Surrogate-model predictions

* 4H-SiC (space group P63mc), B substituting for Si next to Mg substituting for Si: ML-estimated HSE06 binding energy (Fermi level at the conduction band's bottom) -0.86 eV
* polar orthorhombic HfO2 (space group Pca21), molybdenum at a hafnium site paired with titanium at a hafnium site: ML-HSE06 energy gain upon Mo_Hf(+2) + Ti_Hf(0) → Mo_Hf–Ti_Hf(+2) 0.25 eV
* cubic diamond (C), 1NN complex of N at a site normally held by C with the F-on-C substitution: ML-estimated HSE06 binding energy (positive if they attract) (F_C(-1) + N_C(0) → F_C–N_C(-1)) 4.85 eV
* corundum (Al2O3), 1NN complex of the Cd_Al substitutional defect with La at a site normally held by Al: ML-estimated HSE06 E_B (neutral) 0.62 eV
* bixbyite In2O3, sodium replacing an indium atom paired with substitutional yttrium on the indium sublattice: ML-predicted HSE06 charge-conserving binding energy for Na_In(+1) + Y_In(0) → Na_In–Y_In(+1) 0.22 eV
* 2H-WSe2 (space group P63/mmc), Na at a site normally held by W immediately neighbouring a single N atom replacing Se: ML-estimated HSE06 binding energy when E_F lies at the conduction band's bottom -0.63 eV
* ZrSiO4 (space group I41/amd), Cr interstitial and O on the Zr sublattice side by side: ML-estimated HSE06 binding energy of the complex formed via O_Zr(0) + Cr_i(+3) → O_Zr–Cr_i(+3) 1.91 eV
* m-ZrO2, Al substituting for Zr with Na on the Zr sublattice as its nearest neighbour: surrogate HSE06 pair binding energy (Al_Zr(-1) + Na_Zr(+1) → Al_Zr–Na_Zr(0)) 1.46 eV